{"compound": "V3Ag on amorphous SiO2", "method": "ML-r²SCAN", "remark": "a learned potential made the glass", "rigid work of separation [J/m2]": 0.78}
{"compound": "As4In2Sr3(010)", "space_group": "Pnnm", "system": "from the bulk band edges", "method": "ML-r²SCAN+rVV10", "ionization energy [eV]": 2.90}
{"compound": "face-centered cubic rhodium", "system": "dilute-limit Zr incorporation", "method": "ML-r²SCAN", "E_sol relative to the pure solute element [eV]": -2.34}
{"compound": "As3CuLa2O", "space_group": "Pnma", "method": "ML-r²SCAN", "remark": "without LO-TO splitting", "highest Γ-point phonon frequency [1/cm]": 361}
{"compound": "AlIn7P8", "space_group": "F-43m", "system": "P_{Al}", "method": "ML-r²SCAN with HSE06 band edges", "remark": "further charges may be stable", "(+1/0) thermodynamic transition level above the valence band edge [eV]": 1.00}
{"compound": "cobalt triphosphide", "space_group": "Im-3", "system": "Ge_{P}, in the growth environment that most promotes this defect", "method": "ML-r²SCAN with HSE06 band edges", "remark": "further charges may be stable", "E_form (EF at midgap) [eV]": -0.11}
{"compound": "AsO3Tl", "space_group": "R-3", "system": "O_{i}", "method": "ML-r²SCAN with HSE06 band edges", "remark": "further charges may be stable", "(0/−1) thermodynamic transition level above the valence band edge [eV]": 1.42}
{"compound": "amorphous Ge14Se41Te45", "method": "ML-r²SCAN+rVV10", "remark": "a learned potential made the glass", "mass density [g cm⁻³]": 4.97}
{"compound": "ML MoSe2 contacted by VN(100)", "method": "ML-r²SCAN+rVV10", "unrelaxed W_sep [J/m2]": 0.61}
{"compound": "a-Ti0.7Sc0.3O0.78N0.72", "method": "ML-r²SCAN", "remark": "a learned potential made the glass", "dielectric constant κ (static)": 32.9}
{"compound": "amorphous Hf61Zn22B11Al6 oxynitride with 25% N", "method": "ML-r²SCAN", "remark": "a learned potential made the glass", "dielectric constant κ (static)": 18.4}
{"compound": "a-Te36Ge31Se25Ag8", "method": "ML-r²SCAN+rVV10", "remark": "a learned potential made the glass", "formation energy per atom [eV atom⁻¹]": -0.02}
{"compound": "C5H6Br2O4", "space_group": "C2/c", "method": "ML-r²SCAN+rVV10", "mh* [mₑ]": 5.3}
{"compound": "a-C27Si73 (2.382 g/cc)", "method": "ML-r²SCAN+rVV10", "remark": "a learned potential made the glass", "formation energy per atom [eV atom⁻¹]": 0.29}
{"compound": "HfOTe", "space_group": "R-3", "method": "ML-r²SCAN", "static εr": 17.9}
{"compound": "Na4RbSe3", "space_group": "P4/mmm", "method": "ML-r²SCAN+rVV10", "bulk modulus K [GPa]": 23.6}